Cs4H2ClF in Imma, at 300 K by ML-r2SCAN+rVV10 -> anharmonic phonon line width in % of frequency (heat-capacity-weighted average) 7.52